# Properties predicted by machine learning for known or invented materials (not calculations)

| crystal | symmetry | case | functional | result |
|---|---|---|---|---|
| monoclinic ordered Ba₀.₅Sr₁.₅VO₅H | C2/m | - | ML-r2SCAN shifted to the HSE06 gap | estimated absorption onset relative to the band gap 0.124 eV |
| monoclinic CSb₂P | Cm | - | ML-r²SCAN | spin-orbit-corrected formation energy per atom 0.10 eV per atom |
| monoclinic La₂NSeF | C2/m | at 300 K | ML-r²SCAN | frequency at 90% cumulative lattice thermal conductivity 162 cm⁻¹ |
| Sc2Co2Pt | Immm | - | ML-r²SCAN | Fermi-level density of states 0.519 per eV per atom |
| orthorhombic NbNiTeSe | Pmna | - | ML-r2SCAN+rVV10 | reflectivity for light of wavelength 550 nm 41.9 % |
| orthorhombic NaMnZnMo₅ | Cmm2 | - | ML-r²SCAN | perceptual lightness L* 80.5 |
| BaV2O6 | P-31m | - | ML-r²SCAN | valence-band hole effective mass within the ab plane 1.23 m_e |
| rhombohedral La₆Sr₃Pd | R3̄m | - | ML-r²SCAN | universal anisotropy index A^U 0.87 |
| La2Mg3Cr12Cu3S30 | Amm2 | - | ML-r²SCAN | d ln μ/d ln V of the magnetic moment μ 0.58 |
| triclinic Ni₂MnSbO₆ | P1 | - | ML-r2SCAN+U | VB1–VB2 splitting in the spin channel of the VBM 0.462 eV |
| CaNb2O3(AsO4)2 | C2/c | - | ML-r²SCAN | ionic dielectric constant ε_ion 16.7 |
| tetragonal CaCuZnGe₂ | I4̄m2 | - | ML-r²SCAN | ε_2^inter(1.5 eV) 15.1 |